Values estimated by a neural network for known or invented materials (not first-principles results):

[ML-HSE] 1:2 ordered perovskite barium calcium niobate(0001) surface, from the bulk band edges: ionization potential = 3.63 eV
[ML-HSE] monoclinic InScS3(101) surface [P21/m, No. 11], from the bulk band edges: ionization potential = 6.77 eV
[ML-r2SCAN+U] orthorhombic FeBeF4(010) surface [Cmmm, No. 65], from the bulk band edges: ionization potential = 6.17 eV
[ML-r2SCAN+U] tetragonal CaGeSi4O10(101) surface [P4/ncc, No. 130], from the bulk band edges: ionization potential = 6.41 eV
[ML-HSE] orthorhombic BaBiO4B(100) surface [Pnma, No. 62], from the bulk band edges: ionization potential = 7.05 eV
[ML-HSE] Ba4Zr6ScSbS19 [C2], (100) surface, from the bulk band edges: ionization potential = 5.10 eV
[ML-r²SCAN] tetragonal MoBiO4Cl(001) surface [P-421m, No. 113], from the bulk band edges: ionization potential = 8.37 eV
[ML-r²SCAN] cubic Mg2Ge (dimagnesium germanide) [Fm-3m, No. 225], (110) face, from the bulk band edges: ionization potential = 3.87 eV
[ML-r²SCAN] monoclinic Bi2AgO3F(001) surface [P21/m, No. 11], from the bulk band edges: ionization potential = 5.27 eV
[ML-HSE] tetragonal TaGdNaKO5(101) surface [P4/nmm, No. 129], from the bulk band edges: ionization potential = 4.89 eV
[ML-r²SCAN] monoclinic TaAcO4(010) surface [C2/c, No. 15], from the bulk band edges: ionization potential = 7.04 eV
[ML-r²SCAN] Mg2O(SO4) [C2/m], (001) surface, from the bulk band edges: ionization potential = 8.23 eV
[ML-HSE] Li2CN2 [P-6m2], (10-10) surface, from the bulk band edges: ionization potential = 5.38 eV
[ML-r2SCAN+U] monoclinic Co3BaO6(100) surface [C2/m, No. 12], from the bulk band edges: ionization potential = 4.80 eV
[ML-HSE] Sr4Si3O10 [I4/mmm], (211) surface, from the bulk band edges: ionization potential = 5.66 eV
[ML-r²SCAN] tetragonal GaAg2BO4(001) surface [P42/mcm, No. 132], from the bulk band edges: ionization potential = 4.52 eV
[ML-HSE] orthorhombic TaNaS3(101) surface [Pnma, No. 62], from the bulk band edges: ionization potential = 6.11 eV
[ML-HSE] triclinic Re2TlKO8(011) surface [P1, No. 1], from the bulk band edges: ionization potential = 7.45 eV
[ML-r2SCAN+rVV10] triclinic Ca2LiNaK4Br10(010) surface [P-1, No. 2], from the bulk band edges: ionization potential = 6.52 eV
[ML-r2SCAN+rVV10] Sb(OCN)F [P1], (110) surface, from the bulk band edges: ionization potential = 6.20 eV
[ML-HSE] monoclinic Nb2S7(100) surface [P21/c, No. 14], from the bulk band edges: ionization potential = 5.20 eV
[ML-r2SCAN+rVV10] Y2Ti3O9 [Pna21], (110) surface, from the bulk band edges: ionization potential = 6.82 eV
[ML-HSE] tetragonal YNbO4 (yttrium orthoniobate) [I41/a, No. 88], (001) face, from the bulk band edges: ionization potential = 8.45 eV
[ML-HSE] ZnBe2Se3 [R3m], (01-12) surface, from the bulk band edges: ionization potential = 6.12 eV
[ML-r²SCAN] Cs2HBO2 [Cmc21], (010) surface, from the bulk band edges: ionization potential = 3.45 eV
[ML-r²SCAN] monoclinic ZrPrO2N(110) surface [P21/c, No. 14], from the bulk band edges (remark: 4f levels left out): ionization potential = 4.26 eV
[ML-HSE] tetragonal BaWO4 (barium tungsten oxide) [I41/a, No. 88], (101) face, from the bulk band edges: ionization potential = 6.68 eV
[ML-HSE] tetragonal Ca2MgSi2O7 (dicalcium magnesium disilicate) [P-421m, No. 113], (102) face, from the bulk band edges: ionization potential = 7.63 eV
[ML-HSE] wurtzite boron antimonide(11-20) surface, from the bulk band edges: ionization potential = 4.56 eV
[ML-r2SCAN+U] monoclinic MoZrSr4O8(001) surface [P2/m, No. 10], from the bulk band edges: ionization potential = 2.50 eV
[ML-HSE] CdBeSe2 [P31m], (11-20) surface, from the bulk band edges: ionization potential = 5.98 eV
[ML-HSE] orthorhombic Nb2Sr3O8(100) surface [Cmc21, No. 36], from the bulk band edges: ionization potential = 6.25 eV